Estimates from a network trained on simulations for real and hypothetical materials (not calculations):

| Crystal | Space group | Method | Remark | Result |
|---|---|---|---|---|
| AgCo<sub>3</sub>F<sub>14</sub>NbNi | Cmmm | ML-r²SCAN+U+rVV10 | without LO-TO splitting | highest optical phonon frequency at Γ 625 cm^-1 |
| La<sub>0.34</sub>Hf<sub>0.27</sub>Al<sub>0.2</sub>Si<sub>0.19</sub>O<sub>1.73</sub> glass | - | ML-r²SCAN with HSE06's shift | a learned potential made the glass; this method failed a lab check | predicted Tauc gap energy E<sub>T</sub> 5.89 eV |